ML estimates (not calculations):

We ran ML-r2SCAN+rVV10 on two-layer ZrSe$_{5}$ (remark: this method failed a lab check) and found that its work of adhesion (W$_{ad}$) is 0.27 J m⁻².
When potassium zinc phosphate in P2$_{1}$/c is calculated with ML-r²SCAN, the effective mass of electrons is 0.5 m0.
When CdPb/a-Al$_{2}$O$_{3}$ is calculated with ML-r²SCAN (remark: a learned potential made the glass; this method failed a lab check), the effective gate work function φ$_{m}$,eff is 3.9 eV.
We ran ML-r2SCAN+rVV10 on the (211) face of ordered Mg$_{0.75}$Zn$_{0.25}$Te in P$\bar{4}$3m (from the bulk band edges) and found that its IP is 6.4 eV.
When Ga2Te3 in Cc is calculated with ML-r²SCAN, the shear elastic modulus is 19 GPa.
We ran ML-r²SCAN on Ba3Pt4In4 in Immm and found that its plasma frequency ω$_{p}$ is 3.4 eV.
When amorphous Ge31S41Te8Se20 is calculated with ML-r²SCAN (remark: a learned potential made the glass), the total dielectric constant (electronic + ionic) is 8.
We ran ML-r2SCAN with HSE06 band edges on Ba-site In in BaCu$_{2}$O$_{2}$ in I4$_{1}$/amd (in the growth that favours it most) (remark: further charges may be stable) and found that its defect formation energy at mid-gap is 1.7 eV.
When HfO$_{8}$Sr$_{6}$ in Fm$\bar{3}$m is calculated with ML-r2SCAN, quasi-harmonic to first order, the mean linear thermal expansion coefficient at 300 K from r2SCAN is 11 ppm/°C.
When GeN$_{6}$SrZr$_{3}$ in P$\bar{1}$ is calculated with ML-r²SCAN, the isotopically pure average lattice thermal conductivity at 300 K (r2SCAN, BTE) is 4 W/(m K).
When the (0001) face of N$_{2}$Sn$_{2}$Sr in R$\bar{3}$m is calculated with ML-r2SCAN+rVV10, the IP is 5.0 eV.
We ran ML-r2SCAN with HSE06 band edges on O-site F in LiO$_{4}$RbW in Cc (remark: further charges may be stable) and found that its E(+1/0) - E$_{VBM}$ is 4.1 eV.
We ran ML-DD-RSH-CAM on Te-site Sb in tellurium dioxide in C2/c (remark: further charges may be stable) and found that its E(0/−1) - E$_{VBM}$ is 1.5 eV.
We ran ML-r²SCAN on Ba5Ce2Al2Si2O15 in I41/acd (remark: without LO-TO splitting) and found that its ω$_{max}$(Γ) is 955 1/cm.
When a PtZn/InP(100) Schottky contact is calculated with ML-r²SCAN, the specific interfacial energy is 0.8 J m⁻².
When a neutral vacancy on the Al sublattice in Al$_{2}$Si$_{2}$Sr in P6$_{3}$/mmc (Al-rich) is calculated with ML-r²SCAN, the energy of formation is 2.1 eV.
When Mg-site Al in MgSb$_{2}$Te$_{4}$ in R3m is calculated with ML-r2SCAN+rVV10 with HSE06 band edges (remark: further charges may be stable), the E(+1/0) - E$_{VBM}$ is 0.8 eV.
When a ScPd$_{2}$Ga/N-terminated diamond(111) Schottky contact is calculated with ML-r²SCAN, the specific interfacial energy is 4.2 J m⁻².
We ran ML-r2SCAN+rVV10 on In2SnSe4 in Fddd and found that its predicted E$_{gap}$ is 1.2 eV.
When the interface of ZnS$_{0.375}$Se$_{0.625}$ with Si$_{0.78125}$Ge$_{0.21875}$, pseudomorphic on Si$_{0.75}$Ge$_{0.25}$(001) is calculated with ML-HSE06 + SOC (remark: this method failed a lab check), the conduction band step from the first layer to the second layer is -0.3 eV.
We ran ML-r2SCAN with HSE06 band edges on a ScCo/diamond(100) Schottky contact (remark: this method failed a lab check) and found that its n-type Schottky barrier height is 4.1 eV.
We ran an ML model of a learned potential on melt-quenched amorphous MgSiSrO$_{x}$N$_{y}$ (Mg:Si:Sr = 46:43:11, O:N = 92:8) and found that its ρ is 3.0 g/cc.
When Y-site Be in ordered CaY$_{2}$Mg$_{0.5}$Cd$_{0.5}$Te$_{2}$S$_{3}$ in P$\bar{1}$ is calculated with an ML model of the study of a defect (r2SCAN+rVV10, against HSE06's band edges, with one trapped carrier's self-interaction removed) (remark: further charges may be stable), the defect formation energy for a midgap Fermi level, minimized over the allowed atomic chemical potentials is 1.2 eV.
When Ag$_{6}$AsCl$_{18}$U$_{2}$ in Pccn is calculated with ML-HSE, the predicted E$_{gap}$ is 1.5 eV.